Surrogate-model predictions (not first-principles results)

## In₀.₁₂₅Al₀.₇₅Ga₀.₁₂₅As/AlₓGa₁₋ₓAs (x = 0.6875) grown on GaAs(001)
ML-HSE06 + spin-orbit coupling results
remark: this method failed a lab check
electron barrier from the first layer into the second: 0.1 eV

## In₀.₀₆₂₅Al₀.₈₇₅Ga₀.₀₆₂₅N/GaSb grown on AlN(0001)
ML-HSE06 + spin-orbit coupling results
remark: this method failed a lab check
electron barrier from the first layer into the second: -0.8 eV

## InAs₁₋ₓPₓ (x = 0.375)/InₓAl₁₋ₓP (x = 0.875) grown on InP(110)
ML-HSE06 + spin-orbit coupling results
remark: this method failed a lab check
electron barrier from the first layer into the second: 0.3 eV

## GaAs/AlAs₁₋ₓPₓ (x = 0.6875) grown on Al₀.₄₃₇₅Ga₀.₅₆₂₅As(001)
ML-HSE06 + spin-orbit coupling results
remark: this method failed a lab check
electron barrier from the first layer into the second: -0.2 eV

## InₓAl₁₋ₓAs (x = 0.1875)/In₀.₁₂₅Ga₀.₈₇₅As₀.₁₂₅Sb₀.₈₇₅ grown on GaAs₀.₅₆₂₅P₀.₄₃₇₅(001)
ML-HSE06 + spin-orbit coupling results
remark: this method failed a lab check
electron barrier from the first layer into the second: 0.0 eV

## In₀.₈₁₂₅Ga₀.₁₈₇₅As₀.₈₁₂₅Sb₀.₁₈₇₅/Al₀.₅₆₂₅Ga₀.₄₃₇₅As₀.₄₃₇₅Sb₀.₅₆₂₅ grown on AlAs(001)
ML-HSE06 + spin-orbit coupling results
remark: this method failed a lab check
electron barrier from the first layer into the second: 0.8 eV

## Si₁₋ₓGeₓ (x = 0.1875)/Si grown on Ge(001)
ML-HSE06 + spin-orbit coupling results
remark: this method failed a lab check
electron barrier from the first layer into the second: -0.1 eV

## CdS/InAs₁₋ₓPₓ (x = 0.9375) grown on CdS(110)
ML-HSE06 + spin-orbit coupling results
remark: this method failed a lab check
electron barrier from the first layer into the second: 0.2 eV